Machine-learning estimates, not calculations

According to ML-estimated HSE06, an Ag atom occupying a Mg site next to Na in place of one Mg atom in MgO (space group Fm-3m) (remark: shallow levels aren't counted) has a position of the +1/0 level above the VBM of 0.15 eV.